Properties predicted by machine learning for materials that may not exist

ML-DFT (r2SCAN) run on Nd2(CN2)3 (R3m) finished: static permittivity = 10.1
ML-DFT (r2SCAN) run on NaZnRhH6 (F-43m) finished: bulk modulus = 59 GPa
ML-r2SCAN+rVV10 run on triclinic Cs10MnGa9O20(OH)4 (P1, no. 1) finished: bulk modulus = 37.6 GPa
ML-r2SCAN+rVV10 with HSE06 band edges run on tetragonal SeO2(100) deposited on trigonal CaMg2Bi2(10-11) finished: valence offset (film less substrate) = -4.41 eV
ML-hybrid DFT (HSE06) run on monoclinic C6H20N2O8P2 (P21/c, no. 14) finished: predicted band gap = 7.67 eV
ML-DD-RSH-CAM run on tetragonal Tl2NpO4 (I4/mmm, no. 139), neptunium interstitial (Np_i) (remark: further charges may be stable) finished: transition level above valence band (+1/0) = 3.08 eV
ML-DFT (r2SCAN) run on orthorhombic LaPt2Al (Pnma, no. 62) finished: shear modulus = 30.3 GPa
ML-DFT (r2SCAN) run on triclinic lithium gallium telluride(100) (P1, no. 1) finished: ionization potential = 5.59 eV
ML-r2SCAN with HSE06 band edges run on KAgCO3 (Pcca), V on Ag's site (remark: further charges may be stable) finished: transition level above valence band (0/-1) = 3.50 eV
ML-r2SCAN+U run on monoclinic copper niobate (C2/m, no. 12) (remark: without LO-TO splitting) finished: top optical phonon = 861 cm⁻¹
ML-DFT (r2SCAN) run on Ta-doped Pd at 700 K finished: free energy of segregation to grain boundaries = -0.04 eV
ML-DFT (r2SCAN) run on Mg2Au on an AlSb(001) substrate finished: interface energy = 0.49 J/m²